ML estimates for possibly hypothetical materials (not first-principles results).

crystal  method  remark  formation energy [eV/atom]
amorphous In59K24Sn17 oxide  ML-r2SCAN+rVV10  a learned potential made the glass  -1.80